Estimated by a model fitted to DFT

cubic zirconium carbide (100)/cubic tin telluride (100) interface by surrogate r2SCAN+rVV10 (remark: this method failed a lab check: work of separation) => W_sep 0.95 J m⁻²
orthorhombic FeAl3Si2(100)/monoclinic indium germanate (110) interface by surrogate r2SCAN+rVV10 (remark: this method failed a lab check: work of separation) => W_sep 1.87 J m⁻²
rock-salt indium monotelluride (111)/orthorhombic nickel monosilicide (111) interface by surrogate r2SCAN+rVV10 => W_sep 1.71 J m⁻²
Fm-3m InTe(100) on I-42d CdSnAs2(110) by surrogate r2SCAN+rVV10 (remark: this method failed a lab check: work of separation) => W_sep 0.62 J m⁻²
Fm-3m TbTe(100) on P42/mnm MnF2(100) by surrogate r2SCAN+rVV10 (remark: this method failed a lab check: work of separation) => W_sep 1.05 J m⁻²
perovskite potassium magnesium hydride (100)/cubic silicon(110) interface by surrogate r2SCAN+rVV10 => W_sep 1.09 J m⁻²
C2/m NbTe2(10-1) on I41/a SrWO4(112) by surrogate r2SCAN+rVV10 (remark: this method failed a lab check: work of separation) => W_sep 0.36 J m⁻²
P213 CoSi(100) on P4/nmm PbClF(001) by surrogate r2SCAN+rVV10 (remark: this method failed a lab check: work of separation) => W_sep 0.47 J m⁻²